Estimates from a network trained on simulations for known or invented materials (not simulated directly).

Formula & Theory & Remark & Schottky barrier to the conduction band [eV] \\
\hline
1L GaS on a ZrN(100) electrode & ML-r²SCAN+rVV10 with HSE06 band edges & this method failed a lab check & 0.43 \\
1L arsenene on a Ru(10$\bar{1}$1) electrode & ML-r²SCAN+rVV10 with HSE06 band edges & this method failed a lab check & 0.92 \\
monolayer SnO on Mo(110) & ML-r²SCAN+rVV10 with HSE06 band edges & this method failed a lab check & 1.77 \\
1L h-BN on a Ru(11$\bar{2}$0) electrode & ML-r²SCAN+rVV10 with HSE06 band edges & this method failed a lab check & 2.25 \\
1L Bi$_2$Te$_3$ on a Ru(11$\bar{2}$0) electrode & ML-r²SCAN+rVV10 with HSE06 band edges & this method failed a lab check & -0.52 \\
1L HfSe$_2$ on a Ta$_2$Se electrode & ML-r²SCAN+rVV10 with HSE06 band edges & this method failed a lab check & 0.18 \\
1L WSi$_2$N$_4$ on a Sn(101) electrode & ML-r²SCAN+rVV10 with HSE06 band edges & this method failed a lab check & 1.09 \\
1L PbI$_2$ on a Rh(110) electrode & ML-r²SCAN+rVV10 with HSE06 band edges & this method failed a lab check & 0.86 \\
1L MoSi$_2$N$_4$ on a Cd(10$\bar{1}$0) electrode & ML-r²SCAN+rVV10 with HSE06 band edges & this method failed a lab check & 0.32 \\
1L GeS on an Ag(100) electrode & ML-r²SCAN+rVV10 with HSE06 band edges & this method failed a lab check & 0.78 \\
monolayer WSi2N4 on NbN(100) & ML-r²SCAN+rVV10 with HSE06 band edges & this method failed a lab check & 0.07 \\
1L GaS on an Y(10$\bar{1}$0) electrode & ML-r²SCAN+rVV10 with HSE06 band edges & this method failed a lab check & 1.68 \\
1L PtS$_2$ on a Sn(101) electrode & ML-r²SCAN+rVV10 with HSE06 band edges & this method failed a lab check & 0.78 \\
1L SnO on a CoSi$_2$(110) electrode & ML-r²SCAN+rVV10 with HSE06 band edges & this method failed a lab check & 1.59 \\
1L MoSi$_2$N$_4$ on an Al(111) electrode & ML-r²SCAN+rVV10 with HSE06 band edges & this method failed a lab check & 0.24 \\
1L MoSi$_2$N$_4$ on a ZrTe$_2$ electrode & ML-r²SCAN+rVV10 with HSE06 band edges & this method failed a lab check & 1.37 \\